Surrogate-model predictions

Q: What does ML-estimated r²SCAN+rVV10 give for P42/mnm ZnF2(100) on Fm-3m AgCl(110)?
A: The work of separation is 0.56 J/m².